Surrogate-model predictions

monoclinic O2Zr [P21/c], vanadium interstitial migration, +5 charge state
functional: ML-estimated HSE06 hybrid DFT
migration barrier: 1.99 eV

AlN [P63mc], Cr migration by the interstitial mechanism, wurtzite, charge +2
functional: ML-predicted r2SCAN meta-GGA
migration barrier: 2.23 eV

rock-salt NTi [Fm-3m], vacancy-mediated Ga diffusion on the N sublattice
functional: ML-r2SCAN meta-GGA
migration barrier: 4.34 eV

wurtzite GaN [P63mc], Zn interstitial migration, neutral
functional: ML-HSE06 hybrid DFT
migration barrier: 0.7 eV

InP [F-43m], Zr migration by the interstitial mechanism, zinc-blende, charge +2
functional: surrogate r2SCAN meta-GGA
migration barrier: 1.48 eV

polar orthorhombic HfO2 [Pca21], Cr interstitial migration, +2 charge state
functional: ML-estimated HSE06 hybrid DFT
migration barrier: 2.73 eV

β-N4Si3 [P63/m], Ga interstitial migration, neutral
functional: estimated r2SCAN meta-GGA
migration barrier: 0.25 eV

SnO2 [P42/mnm], Ge migration by the vacancy mechanism, rutile, on Sn's site, paired with a vacancy of Sn, charge -4
functional: surrogate r2SCAN meta-GGA
migration barrier: 2.28 eV

CdTe [F-43m], Re migration by the interstitial mechanism, zinc-blende, charge +2
functional: surrogate r2SCAN meta-GGA
migration barrier: 0.97 eV

La2O3 [P-3m1], P migration by the vacancy mechanism, hexagonal, on O's site, paired with a vacancy of O, charge +1
functional: ML-estimated r2SCAN meta-GGA
migration barrier: 1.58 eV

β-Ga2O3 [C2/m], Mo interstitial migration, +3 charge state
functional: surrogate r2SCAN meta-GGA
migration barrier: 1.28 eV

orthorhombic N2OSi2 [Cmc21], Te interstitial migration, +2 charge state
functional: surrogate HSE06 hybrid DFT
migration barrier: 1.07 eV

zircon-type HfO4Si [I41/amd], S interstitial migration, neutral
functional: surrogate r2SCAN meta-GGA
migration barrier: 0.49 eV

BeO [P63mc], Ge migration by the interstitial mechanism, wurtzite, charge +2
functional: estimated HSE06 hybrid DFT
migration barrier: 1.39 eV

TiO2 [I41/amd], Re migration by the interstitial mechanism, anatase, charge +2
functional: ML-predicted r2SCAN meta-GGA
migration barrier: 1.7 eV

diamond-cubic Ge [Fd-3m], vacancy-mediated Cd diffusion on the Ge sublattice, -1 charge state
functional: ML-estimated r2SCAN meta-GGA
migration barrier: 1.11 eV

3C-CSi [F-43m], vacancy-mediated Nb diffusion on the C sublattice, neutral
functional: ML-predicted r2SCAN meta-GGA
migration barrier: 5.25 eV

fluorite-type CoSi2 [Fm-3m], vacancy-mediated Ga diffusion on the Si sublattice
functional: estimated r2SCAN meta-GGA
migration barrier: 1.93 eV

wurtzite OZn [P63mc], In interstitial migration, +1 charge state
functional: ML-estimated r2SCAN meta-GGA
migration barrier: 0.9 eV

rhombohedral LiO3Ta [R3c], S interstitial migration, neutral
functional: ML-estimated HSE06 hybrid DFT
migration barrier: 0.81 eV

zinc-blende GaP [F-43m], vacancy-mediated F diffusion on the P sublattice, +3 charge state
functional: estimated HSE06 hybrid DFT
migration barrier: 2.49 eV

zinc-blende TeZn [F-43m], Hf interstitial migration, +1 charge state
functional: ML-estimated HSE06 hybrid DFT
migration barrier: 1.73 eV

GaAs [F-43m], O migration by the vacancy mechanism, zinc-blende, on As's site, paired with a vacancy of As, charge 0
functional: ML-estimated r2SCAN meta-GGA
migration barrier: 2.48 eV

hcp Ti [P63/mmc], vacancy-mediated F diffusion on the Ti sublattice
functional: estimated r2SCAN meta-GGA
migration barrier: 1.05 eV

rock-salt CTi [Fm-3m], vacancy-mediated Pd diffusion on the Ti sublattice
functional: ML-estimated r2SCAN meta-GGA
migration barrier: 4.77 eV

zinc-blende SeZn [F-43m], vacancy-mediated C diffusion on the Se sublattice, +2 charge state
functional: surrogate r2SCAN meta-GGA
migration barrier: 1.73 eV

zinc-blende SZn [F-43m], Ru interstitial migration, +1 charge state
functional: estimated HSE06 hybrid DFT
migration barrier: 0.86 eV

Sc2O3 [Ia-3], Mn migration by the interstitial mechanism, bixbyite, charge +3
functional: ML-r2SCAN meta-GGA
migration barrier: 1.26 eV

cuprite Cu2O [Pn-3m], B interstitial migration, +3 charge state
functional: estimated r2SCAN meta-GGA
migration barrier: 0.98 eV

rutile GeO2 [P42/mnm], Pt interstitial migration, neutral
functional: surrogate HSE06 hybrid DFT
migration barrier: 0.82 eV

WS2 [P63/mmc], Bi migration by the interstitial mechanism, bulk 2H, charge +1
functional: estimated r2SCAN meta-GGA
migration barrier: 1.34 eV

Al [Fm-3m], Te migration by the vacancy mechanism, fcc, on Al's site, paired with a vacancy of Al
functional: estimated r2SCAN meta-GGA
migration barrier: 1.03 eV